Predictions of a model fitted to DFT for real and hypothetical materials:

formula  symmetry  system  method  WF [eV]
Hf3N  P6322  (0001) surface  ML-r2SCAN  4.5